Machine-learning estimates, not calculations

Calculations on a complex of F replacing N and an interstitial vanadium atom in cubic boron nitride with ML-estimated hybrid DFT (HSE06) (remark: shallow levels aren't counted) yield a transition level below conduction band (+3/+2) of 3.99 eV.

With surrogate hybrid DFT (HSE06), we obtain for Ga on Si's site next to interstitial vanadium (V, which isn't a vacancy) in 4H-SiC [P63mc] (remark: shallow levels aren't counted) a (-/0) level's depth below the conduction band minimum of 0.24 eV.

Calculations on Nb at a site normally held by La as a nearest neighbour of the Ga_La substitutional defect in hexagonal La2O3 with surrogate HSE06 (remark: shallow levels aren't counted) yield a distance of the +3/+2 level below the conduction band of 5.05 eV.

With ML-predicted HSE06, we obtain for Be at a site normally held by Zr as a nearest neighbour of substitutional Mn on the Hf site in HfZrO4 [Pc] (an ordered alloy) (remark: shallow levels aren't counted) a +3/+2 transition level relative to the CBM (downward) of 5.17 eV.

With ML-HSE06, we obtain for a vacancy left by a missing O atom directly beside Ta on the Zn sublattice in wurtzite ZnO (remark: shallow levels aren't counted) a CBM-referenced depth of ε(+5/+3) of 2.07 eV.

Calculations on the nearest-neighbour configuration of the Ca_Si substitutional defect and Ga occupying one Si site in quartz (SiO2) [P3221] with estimated HSE06 (remark: shallow levels aren't counted) yield a +1/0 level below the conduction band minimum of 6.79 eV.

Calculations on substitutional Ti on the Ga site with a vacancy on the In sublattice as its nearest neighbour in crystalline InGaZnO4, with Ga and Zn ordered in rows with ML-estimated HSE06 (remark: shallow levels aren't counted) yield a -1/-2 level below the conduction band minimum of 1.79 eV.

Calculations on an interstitial Na atom next to one Cu atom in an interstitial position in polar orthorhombic HfO2 with ML-estimated HSE06 (remark: shallow levels aren't counted) yield a E_C − ε(0/-2) of 0.47 eV.